Values estimated by a neural network for possibly hypothetical materials (not calculations)

When Y8Bi3AsTe4 (R-3m) is calculated with ML-HSE06, the predicted SOC-corrected band gap is 0.00 eV.

We ran ML-r²SCAN on Zr3Cu4Si4 (Immm) and found that its best-axis ρλ is 14.5 ×10⁻¹⁶ Ω m².

We ran ML-r²SCAN on CLa2Sc2Si2 (I4/mmm) and found that its elastic constant C11 is 182 GPa.

When C6H2Br2AuF (P2_1/c) is calculated with ML-r2SCAN + spin-orbit coupling, the linear spin-splitting coefficient of the conduction band is 0.0000 eV Å.